Surrogate-model predictions

At the ML-estimated r²SCAN+rVV10 level, Fd-3m MgCu2(111) on P-3m1 SrMg2N2(0001) (remark: this method failed a lab check: work of separation) shows an ideal work of separation (W_sep) of 1.52 J/m^2.